Surrogate-model predictions

We ran ML-predicted HSE06 on the Al–Lu complex (AlHf–LuHf) in polar orthorhombic HfO2 [Pca21, #29] (remark: shallow levels aren't counted) and found that its (0/2-) CTL above the VBM is 1.44 eV. We ran ML-estimated HSE06 on the vacancy–Cr complex (V_In–Cr_i) in cubic In2O3 and found that its complex binding energy (isolated defects minus complex) for (V_In–Cr_i)[-] formed from V_In[3-] + Cr_i[2+] is 4.61 eV.